Machine-learning estimates, not calculations

Ama2 Sr2GeSe4(100) on R-3c NdAlO3(11-20) by ML-estimated r2SCAN+rVV10 -> separation work 0.61 J/m2
P63/mmc Sr(0001) on P63/mmc V2AlC(0001) by ML-estimated r2SCAN+rVV10 -> separation work 1.99 J/m2
film of Hf (0001) on NiSi (111) by ML-estimated r2SCAN+rVV10 (remark: this method has passed no lab check, and failed one on pairs that react) -> ideal work of separation (W_sep) 4.32 J/m2
cubic CdSe (100)/Ca4As2O (001) stack by ML-estimated r2SCAN+rVV10 -> separation work 0.93 J/m2
YSi (111)/Co2FeAl (110) stack by ML-estimated r2SCAN+rVV10 -> separation work 2.82 J/m2
MgMoN2 (0001)/Na3P (10-10) stack by ML-estimated r2SCAN+rVV10 -> separation work 1.42 J/m2
LiPb (11-20)/ZnGeAs2 (110) stack by ML-estimated r2SCAN+rVV10 (remark: this method failed a lab check: work of separation) -> separation work 0.89 J/m2
MgAu (110)/TiAl (001) stack by ML-estimated r2SCAN+rVV10 -> separation work 3.02 J/m2
ZnGa2O4 (100)/CaNb2O4 (100) stack by ML-estimated r2SCAN+rVV10 -> separation work 2.15 J/m2
Ta (110)/ZrH2 (112) stack by ML-estimated r2SCAN+rVV10 -> separation work 2.92 J/m2
Ni3Sn4 (20-1)/Pt2Ge (10-11) stack by ML-estimated r2SCAN+rVV10 -> separation work 2.59 J/m2
Ir2Si (100)/ScSi (010) stack by ML-estimated r2SCAN+rVV10 -> separation work 4.71 J/m2